C49-type TiSi2(010)/Ni(001) interface by ML-r²SCAN+rVV10 (remark: this method failed a lab check) => contact angle 59 degrees
Cr3RhS6 in R-3 by ML-r²SCAN+rVV10 shifted to the HSE06 gap => refractive index at 589 nm (across c) 3.78
orthorhombic CsBe4AlInP5 in Cmmm by ML-hybrid DFT (HSE06) => predicted least direct gap 1.83 eV
tetragonal Cu3Au4Ga in I4/mmm by ML-DFT (r2SCAN) => bulk over shear modulus 6.22
Sn2GeO4 in Imma by ML-r²SCAN+U shifted to the HSE06 gap => onset of direct absorption at 1 per μm 2.44 eV
orthorhombic Ga4Fe4S11 in Cmmm by ML-r²SCAN+U => vibrational free energy (600 K) -117 meV/atom
orthorhombic Ti5Si4Ge4W5 in Cmmm by ML-DFT (r2SCAN) => mean interband ε2 from 800 to 2500 nm 39.8
Ra2OS in Cm by ML-r²SCAN+rVV10 => predicted gap slope with log volume 0.48 eV
In6HgIrPt4 in P-6m2 by ML-DFT (r2SCAN) => universal anisotropy index 0.46
K3Cu4Ir2 in I-43m by ML-DFT (r2SCAN) (remark: probably metallic, and in good metals electrons carry most of the heat) => minimum lattice thermal conductivity 0.469 W/(m K)
C17H10I2O4Te in Pmn21 by ML-r²SCAN+rVV10 => cohesive energy 5.18 eV/atom
MnIr3 in R-3m by ML-DFT (r2SCAN) => volume 14.0 Å³ per atom
Al0.1875Ga0.8125P0.5Sb0.5/AlSb0.25P0.75 (substrate: Ge(110)) by ML-HSE06+SOC => predicted second layer's gap 1.48 eV
tetragonal SrPt2Ag2 in I4/mmm by ML-DFT (r2SCAN) => elastic constant (C13) 84 GPa
orthorhombic Y6Co2Ga in Immm by ML-DFT (r2SCAN) => resistivity times mean free path along worst axis 58 ×10⁻¹⁶ Ω m²
film of Nb5Ge3(211) on ScAl3N4(010) [wurtzite (11-20)] by ML-r²SCAN+rVV10 with HSE06 band edges (remark: this method failed a lab check) => hole barrier 2.99 eV
W3MoCr4 in P4/mmm by ML-DFT (r2SCAN) => magnetisation 0.046 T
tetragonal ScAgPt6 in P4/mmm by ML-DFT (r2SCAN) => mean interband ε2 from 800 to 2500 nm 44.7
tetragonal LaZr2Ru3 in P4/mmm by ML-DFT (r2SCAN) => permittivity at 633 nm (ε1) 2.0
K4LuSbCl12 in P4/mmm by ML-r²SCAN+rVV10 => distance to the next valence band 0.012 eV
hexagonal Y2Pd12P7 in P63/m by ML-DFT (r2SCAN) => mean sound speed 2.43 km/s
orthorhombic Au3La in Pmmn by ML-DFT (r2SCAN) => elastic constant (C44) 19.1 GPa
monoclinic CeVTe2P2S11 in Pm by ML-r²SCAN+rVV10 shifted to the HSE06 gap => efficiency of an ideal solar cell 0.5 μm thick by direct absorption 19.4 %
tetragonal Ta4Rh5Sb5 in I-4 by ML-DFT (r2SCAN) => electron mass (in the ab plane) 1.05 m_e
orthorhombic Sr2BiAlSe5 in Cmc21 by ML-r²SCAN+rVV10 and r²SCAN => size of hydrostatic d 2.26 pC/N
orthorhombic CaMgIn4 in Immm by ML-DFT (r2SCAN) => interband ε2 (0.5 eV) 43.5
GaSb0.625P0.375/Ga0.625In0.375P (substrate: GaAs(001)) by ML-HSE06+SOC => predicted first layer's gap 0.93 eV
cubic MnIn7 in Fd-3m by ML-r²SCAN+rVV10 => magnetisation 0.016 T
rhombohedral MgNiV3O8 in R3m by ML-r²SCAN+U shifted to the HSE06 gap => refractive index at 589 nm 2.31
orthorhombic CaLa2O4 in Imma by ML-DFT (r2SCAN) => electron mass (along c) 0.85 m_e
monoclinic YSc2Si4 in C2/c by ML-DFT (r2SCAN) => resistivity times mean free path 25.9 ×10⁻¹⁶ Ω m²
SrLaAgTe3 in Cmcm by ML-r²SCAN+rVV10 => electron density of states mass 0.90 m_e